Calculated results with some random noise added

1. α-quartz SiO2, P on the Si sublattice paired with one H atom in an interstitial position at nearest-neighbour distance: approximate HSE06 charge-conserving binding energy for P_Si(+1) + H_i(-1) → P_Si–H_i(0) 2.06 eV
2. rhombohedral LaAlO3, complex of a H atom at an interstitial site and a H interstitial: approximate HSE06 binding energy (positive if they attract) (H_i(-1) + H_i(+1) → H_i–H_i(0)) 1.51 eV
3. 4H-SiC in P63mc, S substituting for C with Mg occupying one Si site as its nearest neighbour: approximate HSE06 stabilization energy of the pair in Mg_Si(-2) + S_C(+2) → Mg_Si–S_C(0) 2.77 eV
4. Si2N2O in Cmc21, C_N-P_Si complex: approximate HSE06 pair binding energy for a Fermi level at the valence band's top 0.47 eV